Q: What does ML-HSE06 give for ordered SnTe0.2S0.8 (#12)?
A: The predicted band gap is 0.00 eV.

Task: estimate the ML-HSE06 result for Pb2SbF7 (#36).
Answer: predicted band gap 5.60 eV

Task: estimate the ML-HSE06 result for Eu5Cr4Si4Se6O16 (R3m).
Answer: predicted band gap 0.13 eV

Task: estimate the ML-G0W0 with spin-orbit coupling result for La4Sr3Ba3Sb8 (#15).
Answer: predicted band gap 0.67 eV